| Formula | Symmetry | Functional | Heat of formation [eV atom⁻¹] |
|---|---|---|---|
| Ag2MgO2 | Ibam | ML-r2SCAN+U | -1.20 |
| RhNi2Ir8 | C2/m | ML-r2SCAN | 0.02 |
| Cl3N2 | C2/m | ML-r2SCAN | 0.15 |
| FrZn4P3 | P4/mmm | ML-r2SCAN | -0.41 |